Surrogate-model predictions

Compound; Theory; Remark; Result
Ce(001) bonded to YF3(111) (β-YF3 structure); surrogate r2SCAN+rVV10; this method failed a lab check: a work of adhesion's change between two substrates; work of separation (WoS) 1 J/m^2
Pm-3m NdCd(100) on Pm-3m CoGa(110); surrogate r2SCAN+rVV10; -; work of interfacial separation 2.9 J/m^2
Ba2ZnN2(101) with a BaS3(100) overlayer; surrogate r2SCAN+rVV10; -; work of interfacial separation 0.7 J/m^2
ZnSe(111)B with a ThNi2(0001) overlayer; surrogate r2SCAN+rVV10; this method failed a lab check: work of separation; work of interfacial separation 2.1 J/m^2
RuAl(110) with a Hf5Al3N(10-11) overlayer; surrogate r2SCAN+rVV10; -; work of interfacial separation 3.8 J/m^2
Na(110) on RhSi(001) (FeSi structure); surrogate r2SCAN+rVV10; this method has passed no lab check, and failed one on pairs that react; work of separation (WoS) 1.5 J/m^2
Fm-3m LaTe(100) on Cmm2 V2MoO8(010); surrogate r2SCAN+rVV10; this method failed a lab check: work of separation; work of interfacial separation 2.8 J/m^2
InBi(102) with a NbRh3(111) overlayer; surrogate r2SCAN+rVV10; -; work of interfacial separation 2.5 J/m^2
Pnma YCuS2(100) on P63/mmc LaSeF(10-10); surrogate r2SCAN+rVV10; -; work of interfacial separation 0.6 J/m^2
Pt(111) with a Ta3Al2C(100) overlayer; surrogate r2SCAN+rVV10; -; work of interfacial separation 5.3 J/m^2
YAlO3(110) with a rhombohedral Ga2O3(10-11) overlayer; surrogate r2SCAN+rVV10; -; work of interfacial separation 2.6 J/m^2
KLaO2(10-14) with a Sr2B2O5(001) overlayer; surrogate r2SCAN+rVV10; -; work of interfacial separation 0.9 J/m^2